film of P6_3/mmc Tb (10-10) on P2_1/c HfO2 (11-1); ML-r2SCAN+rVV10 with HSE06 band edges (remark: this method failed a lab check; 4f levels left out); electron barrier: 0.98 eV
Hf14Zr7CrMo11W in Cmmm; ML-DFT (r2SCAN); phonon-limited resistivity at 300 K: 83 μΩ cm